ML estimates for known or invented materials

With ML-r2SCAN with HSE06 band edges, we obtain for SiGe (110) contacted by Y5Si3 (remark: this method failed a lab check) an Ec − EF at the interface of 0.54 eV.

Calculations on a-Ge25As27Ba33Se15 with ML-r²SCAN (remark: a learned potential made the glass) yield a DC dielectric constant of 17.8.

With an ML model of a dielectric-dependent hybrid+SOC, we obtain for the Ba0.5Ca0.5Zr0.75Ge0.25O3/SrTiO3 heterojunction, coherently strained to (001)-oriented Ba0.5Sr0.5TiO3 (remark: this method failed a lab check) a ΔEv (Ba0.5Ca0.5Zr0.75Ge0.25O3 relative to SrTiO3) of -0.72 eV.

Calculations on GeOsS (P21/c) with ML-r²SCAN yield an electronic contribution to the dielectric constant from r2SCAN of 17.2.

Calculations on migration of the Ca interstitial in Ca3P2 (Ia-3) (ion charge: 2, path: the easiest) with ML-HSE06 on a learned potential's paths yield a diffusion barrier of 0.95 eV.

Calculations on the β-Al1.5In0.25Ga0.25O3/β-Al0.75In0.5Ga0.75O3 heterojunction, coherently strained to (010)-oriented β-Al0.5Ga1.5O3 with an ML model of a dielectric-dependent hybrid+SOC (remark: this method failed a lab check) yield a ΔEc (β-Al0.75In0.5Ga0.75O3 relative to β-Al1.5In0.25Ga0.25O3) of -1.08 eV.

With ML-r²SCAN, we obtain for the (112) surface of Ti3AlB4 (Pmmm) a work function of 4.34 eV.

With an ML model of a dielectric-dependent hybrid+SOC, we obtain for the β-Al1.5In0.25Ga0.25O3/β-Al1.25In0.5Ga0.25O3 heterojunction, coherently strained to (010)-oriented β-In0.25Ga1.75O3 (remark: this method failed a lab check) a ΔEc (β-Al1.25In0.5Ga0.25O3 relative to β-Al1.5In0.25Ga0.25O3) of -0.50 eV.

Calculations on the M′-fergusonite-type YTaO4 (−111)/Re (0001) interface with ML-r2SCAN+rVV10 with HSE06 band edges yield an Ec − EF at the interface of 1.81 eV.

Calculations on the LaScO3/PbSn0.25Zr0.75O3 heterojunction, coherently strained to (001)-oriented K0.5Na0.5NbO3 with an ML model of a dielectric-dependent hybrid+SOC (remark: this method failed a lab check) yield a ΔEc (PbZr0.75Sn0.25O3 relative to LaScO3) of -2.47 eV.

With ML-r2SCAN+rVV10 with HSE06 band edges, we obtain for R-3m PtCoO2(01-12) on F-43m GaSb(111)A, fit 2 (remark: this method failed a lab check) an Ec − EF at the interface of 0.59 eV.

Calculations on CrSi4O11 (Pmc21) (at 300 K) with ML-r2SCAN+U yield a phonon thermal conductivity of the isotopically pure crystal of 2.19 W m⁻¹ K⁻¹.

Calculations on Ga(010) on YAlO3(100) (orthorhombic perovskite structure) with ML-r2SCAN+rVV10 with HSE06 band edges yield an Ec − EF at the interface of 3.08 eV.

With ML-r2SCAN+rVV10, we obtain for Sr4Zn3Bi8 (P-4m2) a plasma frequency of 4.63 eV.

Calculations on monolayer PbI2 on 1T-TaSe2 with ML-r2SCAN+rVV10 yield an unrelaxed work of adhesion of 0.21 J m-2.

Calculations on a Gd-for-Zr substitution (Gd_Zr) in CaZrO3 (Pnma) with ML-r2SCAN with HSE06 band edges (remark: further charges may be stable; 4f levels left out) yield a (0/-1) thermodynamic transition level above the valence band edge of 1.02 eV.